formula	space group	system	method	remark	result
P6/mmm TaB2(0001) on P63mc CdSe(11-20)	-	-	ML-r2SCAN+rVV10 with HSE06 band edges	this method failed a lab check	barrier height ΦBn -0.38 eV
SiC(100) [F-43m]/cubic CdTe(110) heterojunction	-	-	ML-r2SCAN+rVV10 with HSE06 band edges	-	valence band offset Ev(SiC) − Ev(CdTe) -0.79 eV
silicon-carbon-nitrogen-hydrogen glass (37 at.% Si, 35 at.% C, 23 at.% N and 5 at.% H, 2.497 g/cm3)	-	-	ML-r2SCAN+rVV10	a learned potential made the glass	formation energy relative to the pure elements -0.14 eV per atom
TiAl13GeO24(021) slab	Cmmm	-	ML-DFT-r2SCAN	-	work function Φ 6.95 eV
trigonal SrSb2O6(10-12) on a tetragonal Sr2TiO4(110) substrate	-	-	ML-r2SCAN+rVV10	this method failed a lab check	work of separation per unit area 1.40 J m⁻²
MgBe8TeSe8(2-1-12) slab	P-31m	-	ML-DFT-r2SCAN	-	E_vac − E_VBM 5.64 eV
GaN/In0.125Al0.875N on In0.0625Ga0.9375N(0001)	-	-	ML-HSE06 + spin-orbit coupling	this method failed a lab check	conduction band offset Ec(In0.125Al0.875N) − Ec(GaN) 0.65 eV
zinc diphosphide	I4122	Se substituting for P (Se_P)	ML-DD-RSH-CAM	further charges may be stable	(+/0) thermodynamic transition level above the valence band edge 1.46 eV
La3N(100) slab	Pnma	-	ML-DFT-r2SCAN	-	work function Φ 2.65 eV
Ti(0001) on MgF2(100) (rutile structure)	-	-	ML-r2SCAN+rVV10	this method failed a lab check	interface separation energy 1.05 J m⁻²
amorphous Si48Sb8Te17S27	-	-	ML-r2SCAN+D3	a learned potential made the glass	estimated electronic gap not counting tail states 1.58 eV
TaNb2C2(103) slab	Immm	-	ML-RPBE	-	N adsorption energy (RPBE) -2.74 eV
RaV3O8(001) slab	P21/m	from the bulk band edges	ML-r2SCAN+U	-	E_vac − E_VBM 5.82 eV
gold	-	dilute Ca impurity	ML-DFT-r2SCAN	-	dissolution energy from the elemental solute -2.10 eV
potassium trifluorocuprate(II)	Cmcm	T/K = 300	ML-r2SCAN+U	-	phonon thermal conductivity of the isotopically pure crystal 1.87 W m-1 K-1
chlorobenzoic acid	P-1	-	ML-DFT-HSE06	-	estimated bandgap energy 3.77 eV
CoSbTe2	P-3m1	-	ML-DFT-r2SCAN	-	bulk modulus B0 59 GPa
RbOs2O8(110) slab	P-1	-	ML-DFT-r2SCAN	-	surface energy per unit area 0.09 J m⁻²
junction between AlP and Ga0.0625Al0.9375As, coherently strained to (001)-oriented GaP	-	-	ML-HSE06 + spin-orbit coupling	this method failed a lab check	conduction band offset Ec(Al0.9375Ga0.0625As) − Ec(AlP) 0.15 eV
SrAgSb3	Cmcm	-	ML-r2SCAN+rVV10	-	ħω_p 4.61 eV
Ti6V6Fe5Ru2W5	Cmmm	-	ML-DFT-r2SCAN	-	electron-phonon resistivity at 300 K 18.9 μΩ cm
Cu5Au6Si(001) slab	Immm	-	ML-DFT-r2SCAN	-	work function Φ 4.89 eV
Hf0.77Sc0.12Nb0.11O2 glass	-	-	ML-DFT-r2SCAN	a learned potential made the glass	static dielectric constant ε0 20.1
SrYMn2O6	Pmn21	-	ML-r2SCAN+U	-	ħω_p 2.93 eV
Hf9Mg2Zr3N8	I-4	-	ML-DFT-r2SCAN	-	bulk modulus B0 182 GPa
TiV2O6(110) slab	Amm2	-	ML-r2SCAN+U	-	surface energy per unit area 0.69 J m⁻²
Ta0.73Ge0.27O2.37 glass	-	-	ML-DFT-r2SCAN	a learned potential made the glass	static dielectric constant ε0 14.5
Er5Ga3 contact on CdS(0001)	-	-	ML-DFT-r2SCAN	-	energy per unit interface area -2.68 J m⁻²
CuNiBPt	Amm2	-	ML-r2SCAN+rVV10	-	E_f -0.21 eV per atom
tetragonal MnPd(110) on a cubic InSb(111)A substrate	-	-	ML-r2SCAN+rVV10	this method failed a lab check	work of separation per unit area 1.84 J m⁻²
C8H8I2NO2Rh(011) slab	P-1	-	ML-r2SCAN+rVV10	-	E_vac − E_VBM 5.35 eV
junction between In0.6875Al0.1875Ga0.125P and Al0.625In0.375P, coherently strained to (001)-oriented GaAs0.5625P0.4375	-	-	ML-HSE06 + spin-orbit coupling	this method failed a lab check	valence band offset Ev(In0.6875Al0.1875Ga0.125P) − Ev(In0.375Al0.625P) 0.34 eV